Q: What does ML-r2SCAN give for the (001) surface of ZrIn2SiSe2 (P4/nmm)?
A: The Ead of H using r²SCAN is 0.75 eV.

Q: What does ML-HSE06 give for Si-La-Ta-O-N glass (cation ratio Si:La:Ta = 67:20:13, N/(N+O) = 0.29) (remark: a learned potential made the glass)?
A: The estimated band gap including tail states is 3.97 eV.